Surrogate-model predictions

Within ML-predicted HSE06, a V_O vacancy beside copper substituting for germanium in tetragonal GeO2 is found to have a fixed-charge binding energy (q = +2) of 1.27 eV.
Lu at a Zn site next to the Zn vacancy in InGaZnO4 (P2/m) (an ordered alloy) was studied in ML-predicted HSE06 (remark: shallow levels aren't counted), where its transition level above valence band (+2/+1) equals 0.74 eV.
Within estimated HSE06, strontium in place of one aluminum atom beside substitutional manganese on the aluminum sublattice in wurtzite AlN is found to have a binding energy (positive if they attract) (Mn_Al(-1) + Sr_Al(-1) → Mn_Al–Sr_Al(-2)) of -0.45 eV.
Al occupying one Si site and one As atom in place of a host N atom side by side in β-Si3N4 was studied in surrogate HSE06, where its complex binding energy for total charge -1 equals -0.24 eV.
Within surrogate HSE06, the Mg_W-Ti_W complex in bulk 2H-WSe2 (remark: shallow levels aren't counted) is found to have a charge transition level (-1/-2) below the conduction band minimum of 0.65 eV.
A complex of a carbon atom at an interstitial site and interstitial iron in rhombohedral LaAlO3 was studied in ML-predicted HSE06, where its binding energy (Fermi level at the valence band's top) equals -1.95 eV.
Hf on In's site next to Si on In's site in cubic InP (F-43m) was studied in ML-estimated HSE06, where its E_B (neutral) equals -0.3 eV.
The P_Si-C_i complex in silicon was studied in estimated HSE06, where its Fermi-level-dependent binding energy at mid-gap equals 0.42 eV.